{"formula": "C13H13ClN2O3", "sg": "No. 4", "xc": "ML-r²SCAN+rVV10 shifted to the HSE06 gap", "refractive-index anisotropy at 589 nm": 0.3}
{"formula": "C14H17ClO3S", "sg": "No. 4", "xc": "ML-r²SCAN+rVV10 shifted to the HSE06 gap", "refractive-index anisotropy at 589 nm": 0.15}
{"formula": "Zn3NiO4", "sg": "No. 31", "xc": "ML-r²SCAN shifted to the HSE06 gap", "refractive-index anisotropy at 589 nm": 0.03}
{"formula": "Sr2NaIO6", "sg": "No. 14", "xc": "ML-r²SCAN shifted to the HSE06 gap", "refractive-index anisotropy at 589 nm": 0.008}